Estimates, from a fitted model

# ML-estimated characteristic Debye temperature [K]
Zr4Bi2O is 215
EuNiGa5 is 287
Ge4RhRu3 is 348
ZrAlCu is 381
GdPRu2C is 348
V0.91Nb0.09 is 359
Ce2Y3Si5 is 347
Fe3Co2Sb2O2 is 316
Ca2CuO6W is 425
SrSiNi3 is 307
Co19Al19Cu9Cr19Ni34 is 435
Ta0.9Zr0.1 (Im-3m) is 251
Gd0.6In0.4C3O9 is 315
TaVZr is 206
Be12Pd is 913
Zr4Mn2I is 273
Na2Co2Sb2O is 237
Lu2Pd5Pt7 is 264
TaPtRh is 331
Ba0.92Ni4Sb9.12Sn2.88 is 257
Cr0.97Mn0.03Si2 is 791
Ca0.8Au0.2Cu1.86P2 is 307
Mo0.8Ta0.2O3 is 316
tetragonal La2Al5Ru3 (P4/mnc, tetragonal) is 304
cubic Co0.87Zn0.13O (Fm-3m, cubic) is 491
Ba3Tb2B6O15 is 363
Ni3Bi2 is 212
NbNi2B2 is 558
CaN is 457
Si2NiP2O10 is 618
tetragonal SrNiS2 (P4/nmm, tetragonal) is 333
ScRu0.85Rh0.15 is 345